A fitted model's guesses.

Ru2Mo7Co6Nb (P-3)
functional: ML-r2SCAN
G: 102 GPa

Mg2CrNbN4 (P2/m), neutral Cr vacancy, Cr-rich
functional: ML-r2SCAN
E_f: 5.51 eV